ML estimates (not simulated directly)

With ML-r2SCAN meta-GGA, we obtain for K2Pa(PO4)2 (space group P-1) a static dielectric constant of 8.5. Calculations on Ca2AgFeO3S (space group P4/nmm, tetragonal) with ML-r2SCAN and PBEsol+U yield a static dielectric constant of 26.1. With ML-r2SCAN meta-GGA, we obtain for Ca5Al6Po2O18 (space group C2/c, monoclinic) a static dielectric constant of 12.1. With ML-r2SCAN meta-GGA, we obtain for MgAl2TiO6 (space group Pna21, orthorhombic) a static dielectric constant of 15.8. With ML-r2SCAN meta-GGA, we obtain for ordered K0.5Na0.5O (space group P-6, hexagonal) a static dielectric constant of 6.35. With ML-r2SCAN meta-GGA, we obtain for RbEuPSe4 (space group P21/m, monoclinic) a static dielectric constant of 9.9. With ML-r2SCAN and r2SCAN+rVV10, we obtain for TiSn2Ge3O9 (space group C2/m, monoclinic) a static dielectric constant of 18.6. With ML-r2SCAN and r2SCAN+rVV10, we obtain for Zn5B2Te8 (space group I-4m2, tetragonal) a static dielectric constant of 10.4. Calculations on Ca3Ta2O8 (space group Cmce, orthorhombic) with ML-r2SCAN meta-GGA yield a static dielectric constant of 8.2. With ML-r2SCAN and r2SCAN+rVV10, we obtain for Pb4Bi2S7 (space group R-3m, rhombohedral) a static dielectric constant of 108. Calculations on Sr4Cd6P6PdSe21 (space group R-3) with ML-r2SCAN and r2SCAN+rVV10 yield a static dielectric constant of 14.2. With ML-PBEsol+U, we obtain for CuMoO4 (space group P2/c, monoclinic) a static dielectric constant of 19.6. Calculations on Ra2YCu2GaO7 (space group Ima2, orthorhombic) with ML-r2SCAN and HSE06 yield a static dielectric constant of 14.5. Calculations on Sr3Hf2O7 (space group Pnma) with ML-r2SCAN meta-GGA yield a static dielectric constant of 26.1. Calculations on Gd(SH)S (space group P21/c) with ML-r2SCAN and r2SCAN+rVV10 yield a static dielectric constant of 12.7. With ML-r2SCAN meta-GGA, we obtain for Lu2MoO3(SeO3)3 (space group P-1, triclinic) a static dielectric constant of 11.0.